# Machine-learning estimates for known or invented materials (not simulated directly)

## zinc-silicon glass (37 at.% Zn and 63 at.% Si)
ML-r2SCAN meta-GGA results
remark: a learned potential made the glass
density ρ: 4.3 g/cm^3